compound; functional; remark; ideal work of separation [J m⁻²]
CaI2(0001)/MgNb2O6(010) stack; ML-r²SCAN+rVV10; this method failed a lab check; 0.3
Fm-3m KF(100) on Fm-3m NiO(100); ML-r²SCAN+rVV10; this method failed a lab check; 0.6
Sb2S3(100)/MgSe(100) stack; ML-r²SCAN+rVV10; this method failed a lab check; 0.3
I41/a SrAu2O4(100) on Pnma Sb2Se3(100); ML-r²SCAN+rVV10; this method failed a lab check; 1.4
LiBr(100)/Cu2CdSiS4(010) stack; ML-r²SCAN+rVV10; this method failed a lab check; 0.3
Im-3m Li(111) on P21/c GeS2(001); ML-r²SCAN+rVV10; this method failed a lab check; 2.4
Fm-3m ScAs(100) on P4/nmm LaOCl(001); ML-r²SCAN+rVV10; this method failed a lab check; 0.5
AgInSe2(110)/La2SiO5(010) stack, lattice match 2; ML-r²SCAN+rVV10; this method failed a lab check; 0.7